Estimates from a network trained on simulations for known or invented materials

[ML-HSE06 hybrid DFT] Li2CuSiO4(131) surface (C2/c), from the bulk band edges: ionization potential = 6.88 eV